Estimates, from a fitted model

# ML-estimated bulk modulus B [gigapascals]
CaNaAlGa₂N₄ is 130
Eu₂CoRuO₆ is 170
CoMoC2 is 290
Ho₆Hf₆P₂Au₂O₂₉ is 160
HoGe12Pt4 [Im-3] is 120
CuS2Hg [I-42d] is 71
K2Rb2IrSeF12 is 22
cubic CoNiFeAl [Im3̄m, cubic] is 170